Machine-learning estimates, not calculations

According to ML-predicted r2SCAN+rVV10, Pm-3m Fe4N(100) on Pm-3m NbO(100) has a work per unit area to separate the interface into two free surfaces of 4.3 J/m². At the ML-predicted r2SCAN+rVV10 level, TiN(001) deposited on Pt-terminated PtCoO2(0001) (delafossite structure) (remark: this method has passed no lab check, and failed one on pairs that react) shows a reversible work per unit area to separate the interface into two free surfaces of 3.9 J/m². At the ML-predicted r2SCAN+rVV10 level, orthorhombic TiGe2(111)/tetragonal ThOS(001) (remark: this method failed a lab check: work of separation) shows a work per unit area to separate the interface into two free surfaces of 0.4 J/m². At the ML-predicted r2SCAN+rVV10 level, orthorhombic NiGe(101)/hexagonal BeO(11-20) (remark: this method failed a lab check: work of separation) shows a work per unit area to separate the interface into two free surfaces of 0.7 J/m². According to ML-predicted r2SCAN+rVV10, bcc W(110)/tetragonal RbAlF4(100) (remark: this method failed a lab check: work of separation) has a work per unit area to separate the interface into two free surfaces of 0.5 J/m². At the ML-predicted r2SCAN+rVV10 level, pyrite-type PdAs2(111)/hexagonal Li3P(10-10) (remark: this method failed a lab check: work of separation) shows a work per unit area to separate the interface into two free surfaces of 1.4 J/m². At the ML-predicted r2SCAN+rVV10 level, Pb(111) deposited on S-terminated Ti2SC(0001) (211 MAX structure) (remark: this method has passed no lab check, and failed one on pairs that react) shows a reversible work per unit area to separate the interface into two free surfaces of 0.9 J/m². At the ML-predicted r2SCAN+rVV10 level, CuZn(110) deposited on LaScO3(001) (orthorhombic perovskite structure) (remark: this method failed a lab check: a work of adhesion's change between two substrates) shows a reversible work per unit area to separate the interface into two free surfaces of 1.1 J/m². At the ML-predicted r2SCAN+rVV10 level, hexagonal Sm(0001)/cubic VH2(111) shows a work per unit area to separate the interface into two free surfaces of 2.3 J/m². According to ML-predicted r2SCAN+rVV10, P-6m2 WC(11-20) on Pm-3m SmRh(111) has a work per unit area to separate the interface into two free surfaces of 3.9 J/m². At the ML-predicted r2SCAN+rVV10 level, trigonal Zr5Te6(11-20)/cubic Cs2SnCl6(110) (remark: this method failed a lab check: work of separation) shows a work per unit area to separate the interface into two free surfaces of 1.1 J/m². According to ML-predicted r2SCAN+rVV10, hexagonal Co(0001)/SiO2(110) [I-42d] (remark: this method failed a lab check: work of separation) has a work per unit area to separate the interface into two free surfaces of 1.8 J/m². According to ML-predicted r2SCAN+rVV10, antiperovskite Ti3AlN(110)/orthorhombic Sr2SnS4(010) (remark: this method failed a lab check: work of separation) has a work per unit area to separate the interface into two free surfaces of 2.5 J/m². At the ML-predicted r2SCAN+rVV10 level, fcc Al(110)/Cu3Au-type PaIr3(100) shows a work per unit area to separate the interface into two free surfaces of 5.4 J/m². At the ML-predicted r2SCAN+rVV10 level, hexagonal BN(0001)/cubic ZnS(111)A shows a work per unit area to separate the interface into two free surfaces of 0.3 J/m². At the ML-predicted r2SCAN+rVV10 level, orthorhombic Hf3AlN(001)/orthorhombic NbB(010) shows a work per unit area to separate the interface into two free surfaces of 4.4 J/m². At the ML-predicted r2SCAN+rVV10 level, CrB-type NiB(111)/rhombohedral NaScO2(10-14) (remark: this method failed a lab check: work of separation) shows a work per unit area to separate the interface into two free surfaces of 1 J/m². At the ML-predicted r2SCAN+rVV10 level, rock-salt NdSb(100)/cubic KBr(110) (remark: this method failed a lab check: work of separation) shows a work per unit area to separate the interface into two free surfaces of 0.3 J/m². At the ML-predicted r2SCAN+rVV10 level, Tl(0001) deposited on WC-terminated W2C(110) (ζ-Fe2N structure) (remark: this method has passed no lab check, and failed one on pairs that react) shows a reversible work per unit area to separate the interface into two free surfaces of 1.7 J/m². According to ML-predicted r2SCAN+rVV10, perovskite YScO3(001)/cubic SiGe(110) has a work per unit area to separate the interface into two free surfaces of 2.1 J/m². According to ML-predicted r2SCAN+rVV10, R-3m NiBr2(0001) on 6H SiC(0001)A has a work per unit area to separate the interface into two free surfaces of 0.6 J/m². At the ML-predicted r2SCAN+rVV10 level, hexagonal GaN(10-10)/orthorhombic ZnSiN2(010) shows a work per unit area to separate the interface into two free surfaces of 2.2 J/m². At the ML-predicted r2SCAN+rVV10 level, P4/mmm CoPt(101) on Pnma MoGe2(001) shows a work per unit area to separate the interface into two free surfaces of 3.4 J/m². According to ML-predicted r2SCAN+rVV10, tetragonal CoPt(001)/bcc Nb(100) has a work per unit area to separate the interface into two free surfaces of 4.6 J/m². At the ML-predicted r2SCAN+rVV10 level, trigonal NiTe2(0001)/cubic BaMoO3(111) shows a work per unit area to separate the interface into two free surfaces of 1.8 J/m². At the ML-predicted r2SCAN+rVV10 level, Fm-3m YSe(100) on Pm-3m PaIr3(111) shows a work per unit area to separate the interface into two free surfaces of 2.5 J/m². At the ML-predicted r2SCAN+rVV10 level, P4/mmm FePt(100) on I4/mcm Mo2B(001) shows a work per unit area to separate the interface into two free surfaces of 5.1 J/m². According to ML-predicted r2SCAN+rVV10, rutile RuO2(100)/cubic LaSn3(110) has a work per unit area to separate the interface into two free surfaces of 2.4 J/m². According to ML-predicted r2SCAN+rVV10, orthorhombic Pt3Ge2(100)/cubic CoGa(110) has a work per unit area to separate the interface into two free surfaces of 3 J/m². According to ML-predicted r2SCAN+rVV10, β-Mo2N(001)/tetragonal Ba2ZrO4(001) (remark: this method failed a lab check: work of separation) has a work per unit area to separate the interface into two free surfaces of 1.1 J/m². At the ML-predicted r2SCAN+rVV10 level, Pnma NiSi(001) on Pm-3m NdZn(100) shows a work per unit area to separate the interface into two free surfaces of 3.1 J/m². According to ML-predicted r2SCAN+rVV10, cubic DyH2(111)/cubic ScAl3(111) has a work per unit area to separate the interface into two free surfaces of 1.6 J/m².